Neural-network predictions for real and hypothetical materials.

ML-r2SCAN run on B8 Cr3 V1 (Cm, monoclinic) finished: average linear thermal expansivity at T = 300 K = 5.7 ×10⁻⁶ K⁻¹
ML-r2SCAN, quasi-harmonic to first order run on As2 Ca1 Mn2 (Pc, monoclinic) finished: r2SCAN-calculated average linear thermal expansivity at T = 300 K = 13.2 ×10⁻⁶ K⁻¹
ML-r2SCAN run on Cu1 N1 (C2/m, monoclinic) finished: average linear thermal expansivity at T = 300 K = 13.7 ×10⁻⁶ K⁻¹
ML-r2SCAN, quasi-harmonic to first order run on Mg3Mo4N (R-3m) finished: r2SCAN-calculated average linear thermal expansivity at T = 300 K = 9.3 ×10⁻⁶ K⁻¹
ML-r2SCAN, quasi-harmonic to first order run on S6 Tl2 U1 V2 (C2/m, monoclinic) finished: r2SCAN-calculated average linear thermal expansivity at T = 300 K = 16.7 ×10⁻⁶ K⁻¹
ML-r2SCAN run on Ru4 Sc1 Si3 (R-3m, rhombohedral) finished: average linear thermal expansivity at T = 300 K = 7.5 ×10⁻⁶ K⁻¹
ML-r2SCAN run on divanadium phosphide (Pnma, orthorhombic) finished: average linear thermal expansivity at T = 300 K = 8.0 ×10⁻⁶ K⁻¹
ML-r2SCAN, quasi-harmonic to first order run on HfNiSi (Pnma) finished: r2SCAN-calculated average linear thermal expansivity at T = 300 K = 8.2 ×10⁻⁶ K⁻¹